A fitted model's guesses (not simulated directly)

InGaP4H2O14 in P21/c, (001) surface by ML-r2SCAN+rVV10 => E$_{vac}$ − E$_{VBM}$ 8.19 eV
interface between Rh (111) and Sr$_{2}$TiO$_{4}$ (001) (K2NiF4 structure) by ML-r2SCAN+rVV10 with HSE06 band edges => electron Schottky barrier 1.08 eV
MgSnP$_{2}$ in I$\bar{4}$2d, tetragonal, Mg_Sn–Sn_Mg double antisite, charge: 0 by ML-DFT-r2SCAN => site-exchange energy for two neighboring atoms 1.18 eV
RuAl(110) on TiSi-ended Ti5Si3(0001) (Mn5Si3 structure) by ML-r2SCAN+rVV10 (remark: this method failed a lab check) => interfacial work of separation 3.99 J/m^2
Ca$_{4}$MgSe$_{5}$(011) surface in Immm, orthorhombic, from the bulk band edges by ML-DFT-HSE06 => E$_{vac}$ − E$_{VBM}$ 5.33 eV
AgPdTi2F11 in C2/m by ML-DFT-r2SCAN => high-frequency dielectric constant 3.01
InAlSb$_{2}$ in P$\bar{4}$m2, tetragonal, Al self-interstitial by ML-DFT-HSE06 (remark: further charges may be stable) => E(1+/0) - E$_{VBM}$ 1.27 eV
LaTe/Si (110) stack by ML-DFT-r2SCAN => interfacial energy per unit area (γ$_{int}$) 0.85 J/m^2